Estimated by a model fitted to DFT

m-HfO2, Zr substituting for Hf and a single Mn interstitial side by side / ML-HSE06 (remark: shallow levels aren't counted) / (+1/0) level measured from the valence band maximum: 3.41 eV
4H-SiC, nearest-neighbor pair of Y on the C site and a Sr_C substitution / estimated HSE06 (remark: shallow levels aren't counted) / location of ε(-2/-3) above the valence band edge: 3.01 eV